{"formula": "AuRb₃Se₂", "sg": "R-3c, no. 167", "xc": "ML-r2SCAN+rVV10", "F_vib(1000 K) [meV/atom]": -582}
{"formula": "Mg3(PO4)2·8H2O", "sg": "C2/m", "xc": "ML-r2SCAN+rVV10 shifted to the HSE06 gap", "direct absorption onset at α = 10 μm⁻¹ [eV]": 8.91}
{"formula": "CuMo₄S₈", "sg": "C2/m, no. 12", "xc": "ML-r2SCAN", "maximum plasma energy ħω_p [eV]": 2.18}
{"formula": "P₂S₄Si", "sg": "R-3m, no. 166", "case": "neutral S vacancy, S-rich", "xc": "ML-r2SCAN+rVV10", "change in total magnetic moment [μB]": 0.00}
{"formula": "Bi₇DyO₂₄Ti₆", "sg": "P1, no. 1", "xc": "ML-r2SCAN shifted to the HSE06 gap+SOC", "direct absorption onset at α = 10 μm⁻¹ [eV]": 4.38}
{"formula": "Ag₂GeSe₄Zn", "sg": "P1, no. 1", "xc": "ML-r2SCAN", "ωLO,max at Γ [cm-1]": 283}
{"formula": "cubic perovskite KO₃Os", "xc": "ML-r2SCAN+U", "spacing of the two lowest conduction bands in the spin channel of the CBM [eV]": 0.08}
{"formula": "MnGa2B2O7", "sg": "Cmcm", "xc": "ML-r2SCAN", "widest phononic band gap [cm-1]": 176}